Surrogate-model predictions

monoclinic HfO2 (P21/c), one Ta atom in place of a host Hf atom directly beside Sc substituting for Hf / estimated HSE06 / binding energy of the neutral pair 4.29 eV